| Crystal | Symmetry | System | Method | Remark | Result |
|---|---|---|---|---|---|
| AgTmSe2 | I41md, #109 | - | ML-HSE06 | 4f levels left out | estimated band gap 1.51 eV |
| PuPdO4 | R-3m, #166 | (01-12) surface plane | ML-r²SCAN | - | ionization energy 6.18 eV |
| Cd2AgTlS4 | P2221, #17 | neutral V_Ag, in the silver-rich limit | ML-r2SCAN+rVV10 | - | defect formation energy 1.24 eV |
| Ba4O5 | Cmcm, #63 | - | ML-r2SCAN+U | without LO-TO splitting | top zone-centre optical mode 647 cm^-1 |
| Ca3Si2O7 | Ima2, #46 | (100) surface plane | ML-r²SCAN | - | surface energy γ 1.10 J m⁻² |
| GaAlN2 | I-42d | Al migration by the interstitial mechanism, charge: 3, path: the easiest | ML-HSE06 on a learned potential's paths | - | migration barrier Em 1.99 eV |
| Ga3TlKCsTe5 | P1, #1 | - | ML-r2SCANh | - | heat of formation -0.75 eV per atom |
| PbSnC2O6 | R-3, #148 | - | ML-r²SCAN | - | electronic contribution to the dielectric constant 3.84 |